Estimates for ideal, clean interfaces

1. Fm-3m Pb(100) on P21/c HfO2(10-1): ML-predicted r2SCAN+rVV10 (remark: this method failed a lab check: work of separation) work of separation 0.59 J/m²